These calculated values have been blurred a little, so none is exact.

For a defect pair of vanadium on the silicon site and arsenic on the silicon site in 4H-silicon carbide (P63mc), the binding energy of the complex (positive means attraction) for As_Si^+ + vanadium_Si^0 -> (As_Si-vanadium_Si)^+ expected from approximate HSE06 is about 0.2 eV.
System: a Σ5(310) grain boundary in Cu with C in hole 1 and O for its roomy atom; functional: approximate r2SCAN; energy of segregation per defect: about -0.47 eV.
The short answer is that the approximate r2SCAN (VASP, unrelaxed) change in electron Schottky barrier height for the sulfur dopant replacing silicon at site 1 of atomic plane 1 (coordinated by 4 Si) at the interface between silicon and amorphous Ti0.33Si0.67, sample 2 is about -0.4 eV.
If approximate r2SCAN is used for diffusion of interstitial boron in aluminum nitride (P63mc, wurtzite, triply positive), the resulting upper bound to the energy barrier for migration in three dimensions is 1.7 eV.
Using approximate r2SCAN, we find that the charge-state transition level (+/0) referenced to the VBM for a phosphorus–beryllium defect pair (P_N–Be_Ga) in hexagonal gallium(III) nitride (remark: Be_Ga–P_N can rearrange into a lower defect) is about 0.45 eV.
The approximate HSE06 result for the metastable charge-state transition level (2-/3-) under the CBM of Ge on Si's site next to O on N's site in beta-Si3N4 (P63/m) (remark: the host may rearrange around Ge_Si–O_N(-3); some electrons of Ge_Si–O_N(-3) may be the host's own) is 0.46 eV.
With the approximate r2SCAN functional, the change in band lineup (In0.5Ga0.5P minus GaAs) for N in place of As or P at the interface of In0.5Ga0.5P on GaAs(001) (1.56×10¹⁴ per cm²) works out to about 0.01 eV.
The predicted charge-state transition level (0/2-) referenced to the VBM for a hydrogen–chlorine defect pair (H_i–Cl_O) in corundum (aluminum oxide) (remark: at or just beyond a band edge in HSE06), using approximate HSE06, is about 8.1 eV.
Evaluating the Em in the (0 0 1) plane for diffusion of interstitial palladium in zinc(II) oxide (P63mc, wurtzite, singly positive, unpaired electrons: 1) with approximate HSE06 gives 0.22 eV.
Within the approximate r2SCAN approximation, the ΔE_seg (In0.5Ga0.5As bulk → interface) for interstitial H at the In0.5Al0.5As/In0.5Ga0.5As(001) interface (2D concentration of 1.44×10¹⁴ atoms per cm²) takes the value about 0.04 eV.
The approximate r2SCAN number for the solute energy relative to the main interface site (substituted for Si, second atomic layer on the Si0.75Ge0.25 side) of a substitutional Be impurity (Ge or Si site) at the Si0.75Ge0.25-on-Si(001) interface (2D concentration of 1.69×10¹⁴ atoms per cm²) (remark: the alloy is an ordered stand-in) is about 0.0 eV.
Within approximate r2SCAN with hybrid band edges, the band offset VBM(semiconductor) − VBM(insulator) for the GaN/Si0.4Ti0.6O2 interface (remark: a learned potential made the glass) comes to 1.1 eV.
If you need the E_seg (bulk → site) for the Sn-doped a-Ti0.50Si0.50/Si contact (sample 7, dopant on Si site 1 in the film, coordination 3 Ti + 2 Si), approximate HSE06 + SOC gives -0.69 eV.
Question: For a nitrogen–fluorine defect pair (N_O–F_O) in A-type lanthana, what is the metastable charge-state transition level (0/-) referenced to the VBM in approximate r2SCAN? Answer: 4.10 eV.
With exchange and correlation described by approximate HSE06, the charge-state transition level (-/2-) under the CBM for O on N's site next to a vacancy of Si in Si2N2O (Cmc21) (remark: O_N–v_Si can rearrange into a lower defect) is 3.6 eV.
The table lists the approximate PBE0 charge-state transition level (2+/0) referenced to the VBM for B on Al's site next to C on N's site in wurtzite AlN (P63mc) as about 1.57 eV.
